These calculated values have been blurred a little, so none is exact.

At the approximate DFT-HSE06 level, the Eb (neutral defects, positive = bound) for a copper divacancy in copper(I) oxide (#224) (remark: the host may rearrange around v_Cu(0)) is about 0.31 eV.
Question: For a pair made of Sc replacing Zr and Y replacing Zr in monoclinic zirconium dioxide (#14) (remark: the host may rearrange around Sc_Zr–Y_Zr(0)), what is the Eb (neutral defects, positive = bound) in approximate DFT-HSE06? Answer: about 1.15 eV.
The Eb (neutral defects, positive = bound) obtained with approximate DFT-HSE06 for a pair made of an interstitial F atom and an interstitial F atom in silicon-I is about 1.86 eV.
At the approximate DFT-HSE06 level, the Eb (neutral defects, positive = bound) for a pair made of Ga replacing Al and Li replacing Al in wurtzite aluminum nitride (#186) is 0.3 eV.
Modelling a pair made of Ge replacing Si and an interstitial H atom in beta-silicon nitride (#176) with approximate DFT-HSE06, one finds that the Eb (neutral defects, positive = bound) is about -0.2 eV.
Note on a pair made of Y replacing Zr and an interstitial H atom in monoclinic zirconium dioxide (#14): Eb (neutral defects, positive = bound) with approximate DFT-HSE06 is about 5.11 eV.
For a pair made of W replacing In and an interstitial H atom in IGZO (#10, ordered arrangement of the alloy atoms), approximate DFT-HSE06 gives the Eb (neutral defects, positive = bound) as about -0.25 eV.
The Eb (neutral defects, positive = bound) for a pair made of F replacing O and a Si vacancy defect in hafnon (hafnium silicate) (remark: the host may rearrange around F_O–v_Si(0); F_O–v_Si can rearrange into a lower defect; v_Si(0) can rearrange into a lower defect; v_Si can rearrange into a lower defect), according to approximate DFT-HSE06, is about 6.6 eV.
For Ge on Zr's site next to Ta on Zr's site in monoclinic ZrO2 (P21/c), we find the approximate DFT-HSE06 Eb (neutral defects, positive = bound) to be about 0.76 eV.
Estimated Eb (neutral defects, positive = bound) for Al on B's site next to a vacancy of N in h-BN (P63/mmc) (approximate DFT-HSE06): 3.3 eV.
For a system consisting of a pair made of P replacing Si and a Hf vacancy defect in hafnium silicate (#141) (remark: P_Si–v_Hf can rearrange into a lower defect), the approximate DFT-HSE06 Eb (neutral defects, positive = bound) is 5.7 eV.
For As on Te's site next to interstitial H in zinc-blende CdTe (F-43m), the Eb (neutral defects, positive = bound) expected from approximate DFT-HSE06 is about 3.04 eV.
With the approximate DFT-HSE06 functional, the Eb (neutral defects, positive = bound) for Si on Zn's site next to a vacancy of O in wurtzite ZnO (P63mc) works out to -1.6 eV.
With exchange and correlation described by approximate DFT-HSE06, the Eb (neutral defects, positive = bound) for a pair made of vanadium replacing Si and a C vacancy defect in 4H-silicon carbide (#186) is 2.0 eV.
In the approximate DFT-HSE06 description of a pair made of Cl replacing O and a Cu vacancy defect in cuprite copper(I) oxide (remark: the host may rearrange around v_Cu(0)), the Eb (neutral defects, positive = bound) is about 3.2 eV.
In this work, the Eb (neutral defects, positive = bound) for a pair made of Ga replacing Cd and In replacing Cd in sphalerite-type cadmium telluride at the approximate DFT-HSE06 level is about 0.2 eV.
Within the approximate DFT-HSE06 approximation, the Eb (neutral defects, positive = bound) for Ti on Hf's site next to a vacancy of Hf in monoclinic HfO2 (P21/c) (remark: the host may rearrange around Ti_Hf–v_Hf(0); Ti_Hf–v_Hf can rearrange into a lower defect; the host may rearrange around v_Hf(0)) takes the value 0.83 eV.
Note on a pair made of B replacing Be and B replacing Be in wurtzite beryllium oxide: Eb (neutral defects, positive = bound) with approximate DFT-HSE06 is 2.51 eV.
